Learned estimates of DFT results for real and hypothetical materials (not calculations)

With ML-DFT-r2SCAN, we obtain for Ca2CuCrO3S [P4/nmm] an electron density of states mass of 3.9 m_e.
With ML-r2SCAN+U+rVV10, we obtain for Pd₂HgRb₃Cl₉ [P3̄m1, #164] an electron density of states mass of 1.05 m_e.
With ML-r2SCAN+rVV10, we obtain for C9H16O [P31] an electron density of states mass of 2.26 m_e.
With ML-r2SCAN+U, we obtain for Al₃HgCa₄O₁₀ [P2₁/c, #14] an electron density of states mass of 6.6 m_e.
Calculations on Ga₄Mg₂PN₇ [R3, #146] with ML-DFT-r2SCAN yield an electron density of states mass of 0.28 m_e.
Calculations on NaBaSbF6 [P21] with ML-r2SCAN+U yield an electron density of states mass of 2.60 m_e.
With ML-r2SCAN+rVV10, we obtain for C₁₇H₂₂Cl₂O₂ [P1, #1] an electron density of states mass of 7.2 m_e.
Calculations on Ba₂ZnB₂O₆ [C2/m, #12] with ML-DFT-r2SCAN yield an electron density of states mass of 0.57 m_e.
Calculations on ZnSc2GeO6 [P21/c] with ML-DFT-r2SCAN yield an electron density of states mass of 0.93 m_e.
Calculations on BaBe2(PO4)2 [Immm] with ML-DFT-r2SCAN yield an electron density of states mass of 0.52 m_e.
Calculations on YAcAl₂O₈ [P2/m, #10] with ML-DFT-r2SCAN yield an electron density of states mass of 3.9 m_e.
With ML-r2SCAN+rVV10, we obtain for ZrLa₂Rb₂Br₁₄ [P1̄, #2] an electron density of states mass of 10.1 m_e.
Calculations on AgNbP₂O₈ [C2/m, #12] with ML-DFT-r2SCAN yield an electron density of states mass of 3.5 m_e.
Calculations on Na₄SiHfO₆ [C2, #5] with ML-DFT-r2SCAN yield an electron density of states mass of 0.44 m_e.
Calculations on ZnBa₁₀Ge₂Sb₂As₈ [P1̄, #2] with ML-r2SCAN+rVV10 yield an electron density of states mass of 1.64 m_e.
With ML-r2SCAN+U+rVV10, we obtain for V₁₀Te₂S₃Cl₁₅ [R3m, #160] an electron density of states mass of 8.0 m_e.
With ML-r2SCAN+U, we obtain for CsNiGaF6 [Imma] an electron density of states mass of 0.80 m_e.
With ML-r2SCAN+U, we obtain for Mg2ZrSnSb2O11 [P-1] an electron density of states mass of 0.40 m_e.
Calculations on C₈H₁₆N₂O₂ [P2₁/c, #14] with ML-r2SCAN+rVV10 yield an electron density of states mass of 7.8 m_e.
With ML-DFT-r2SCAN, we obtain for Cu₃VNa₄F₁₄ [P1̄, #2] an electron density of states mass of 8.9 m_e.
With ML-r2SCAN+U, we obtain for Co6O5Br7 [P1] an electron density of states mass of 7.0 m_e.
Calculations on CoPb₂TeO₆ [Fm3̄m, #225] with ML-r2SCAN+U yield an electron density of states mass of 0.54 m_e.
Calculations on Co₃AgGePd₃F₂₄ [P31m, #157] with ML-DFT-r2SCAN yield an electron density of states mass of 6.3 m_e.
With ML-DFT-r2SCAN, we obtain for CuMnRb₂P₈O₂₄ [P2₁/c, #14] an electron density of states mass of 15.3 m_e.